# Neural-network predictions for materials that may not exist

| Crystal | Symmetry | Method | Result |
|---|---|---|---|
| Sr₁₉Al₃Bi₁₈Ir₄ | P-62m | ML-r²SCAN+rVV10 | ħω_p 1.29 eV |
| La₆Zn₃Al | P2₁/m | ML-r2SCAN | ħω_p 1.66 eV |
| MoNi | P4/nmm | ML-r2SCAN | ħω_p 5.22 eV |
| ordered Ba₂Zn₂.₆₂₅Cd₀.₃₇₅AgBi₄ | Pmm2 | ML-r²SCAN+rVV10 | ħω_p 1.91 eV |
| HfSi3 | Pmma | ML-r2SCAN | ħω_p 4.00 eV |
| CaRuIn₂ | Cmcm | ML-r2SCAN | ħω_p 3.89 eV |
| BaCu₃In₂ | Cmcm | ML-r2SCAN | ħω_p 3.38 eV |
| Sr7Au5 | C2/m | ML-r2SCAN | ħω_p 2.45 eV |
| Ag₂ZnAl | Pmm2 | ML-r²SCAN, from the Fermi surface | direction-averaged plasma frequency 7.63 eV |
| La₂Si₃B₃Sb₂Ir₆Rh₆ | Immm | ML-r2SCAN | ħω_p 2.89 eV |
| Zn₆Au₁₆Si₇ | Fm-3m | ML-r2SCAN | ħω_p 3.99 eV |
| W3Tc3C | Fd-3m | ML-r2SCAN | ħω_p 2.70 eV |
| YSi₂Ru₅Rh₅ | P4₂/mnm | ML-r2SCAN | ħω_p 3.68 eV |
| Cr₃PtGe | P6₃ | ML-r2SCAN | ħω_p 1.92 eV |
| Sr2SmGa8Fe2Co4Os2 | Cmmm | ML-r2SCAN | ħω_p 2.19 eV |
| Au4AgTe | P21/m | ML-r2SCAN | ħω_p 4.50 eV |
| PaW₃ | Fm-3m | ML-r²SCAN, from the Fermi surface | direction-averaged plasma frequency 6.69 eV |
| IrCu₇Zn₄ | P-1 | ML-r2SCAN | ħω_p 5.16 eV |
| Ba₃Pd₄Al₂In₂ | P-3m1 | ML-r2SCAN | ħω_p 3.86 eV |
| La₃ScCd₄ | P4/mmm | ML-r2SCAN | ħω_p 3.15 eV |
| Y₃PdSb₃ | C2/m | ML-r²SCAN+rVV10 | ħω_p 1.78 eV |
| La₃IrAl₃Ge₂ | P-62m | ML-r2SCAN | ħω_p 2.45 eV |
| Y4ScGa3Rh8 | P63mc | ML-r2SCAN | ħω_p 2.97 eV |
| MnFeIrGe | Pmn2₁ | ML-r2SCAN | ħω_p 2.78 eV |